Input parameters for Cmce Gd5(SiSb)2: ML-estimated Debye temperature θ_D = 210 K